Surrogate-model predictions

Cu(001) on a CaSnO3(001) (orthorhombic perovskite type) substrate | ML-estimated r2SCAN+rVV10 (remark: this method failed a lab check: a work of adhesion's change between two substrates) | interfacial work of separation: 1.52 J/m^2
Sn(100) on a Sc-terminated ScB2(11−21) (aluminium diboride type) substrate | ML-estimated r2SCAN+rVV10 (remark: this method has passed no lab check, and failed one on pairs that react) | interfacial work of separation: 1.71 J/m^2
tetragonal CuInSe2(101)/orthorhombic Ba2ZnBi2(011) junction | ML-estimated r2SCAN+rVV10 | interfacial work of separation: 1.02 J/m^2
hcp Er(0001)/monoclinic Ga4GeO8(001) junction | ML-estimated r2SCAN+rVV10 (remark: this method failed a lab check: work of separation) | interfacial work of separation: 3.81 J/m^2